Properties predicted by machine learning:

[ML-r2SCAN+rVV10] SrIr4Sb12 (Im-3), (301) surface: surface energy σ = 1.07 J m⁻²
[ML-r2SCAN] Y3Cu3Sb4 (I-43d): formation enthalpy = -0.84 eV atom⁻¹
[ML-r2SCAN] a-Ga34Nb12Ni54 (remark: a learned potential made the glass; the modulus is about 15% above a fully relaxed glass's): E-modulus = 119 GPa
[ML-r2SCAN] Ce7Rh3 (P63mc), Rh and Ce on each other's sites, charge: 0: formation energy of a close antisite pair = 2.15 eV
[ML-r2SCAN] LaIr5 on β-Ga2O3(-201): interfacial energy = -0.53 J m⁻²
[ML-r2SCAN] Li6Cd3In3O2F19 (P-1): formation enthalpy = -2.71 eV atom⁻¹
[ML-r2SCAN, without spin-orbit coupling, averaged at 300 K] Li3Ca2Zn3In3Sb3P7 (P21): ⟨mh*⟩ = 0.37 m_e
[ML-HSE06] Dy9Sc4Cr2Te21 (C2/m) (remark: 4f levels left out): estimated band gap = 0.00 eV
[ML-r2SCAN] ZrCu4Zn5 (P4/mmm), (104) surface: WF = 4.46 eV
[ML-HSE06] Ca4ZrSn10O26 (C2/m): high-frequency dielectric constant = 3.38
[ML-r2SCAN] Lu8CO4N3 (R-3m): compression modulus = 179 GPa
[ML-HSE06] Sr2Ti2Bi2OF2 (R3): estimated band gap = 0.52 eV
[ML-r2SCAN+rVV10] non-crystalline In0.82Mg0.13Ba0.05O1.41 (remark: a learned potential made the glass): gravimetric density = 6.43 g cm⁻³
[ML-HSE06] amorphous Si43Ta39Y12Ti6 oxynitride with 31% N (remark: a learned potential made the glass): estimated bandgap energy with band tails included = 3.42 eV
[ML-r2SCAN+rVV10 with HSE06 band edges] PrOBr (P4/nmm), Mg on Pr's site (remark: further charges may be stable; 4f levels left out): transition level ε(0/-) measured from the VBM = 0.88 eV
[ML-r2SCAN+rVV10] NiAl(110) on Mo-ended MoC(0001) (tungsten carbide structure) (remark: this method failed a lab check): work of separation W_sep = 4.08 J m⁻²
[ML-r2SCAN] TeS3 (C2/c): compression modulus = 10.5 GPa
[ML-r2SCAN with HSE06's shift] amorphous Al78Sr12B10 oxide (remark: a learned potential made the glass; this method failed a lab check): estimated Tauc band gap = 5.65 eV
[ML-r2SCAN] Ac2MnIrN4 (P3121): estimated band gap = 0.00 eV
[ML-HSE06] CaGa2S4 (Fddd), (111) surface, from the bulk band edges: valence band maximum below the vacuum level = 6.76 eV
[ML-r2SCAN+rVV10] Tl2Rh2US6 (C2/m): hole effective mass mp* = 5.8 m_e
[ML-r2SCAN with HSE06 band edges] BePd/BP(001) interface (remark: this method failed a lab check): n-type barrier height = 1.25 eV
[ML-r2SCAN] Zn12Ag5Pd5 (P-3m1): formation enthalpy = -0.24 eV atom⁻¹
[ML-HSE06 + SOC] InP/In0.125Ga0.875Sb heterojunction, (110) orientation, at the in-plane lattice constant of GaSb (remark: this method failed a lab check): Ec(In0.125Ga0.875Sb) - Ec(InP) = 0.61 eV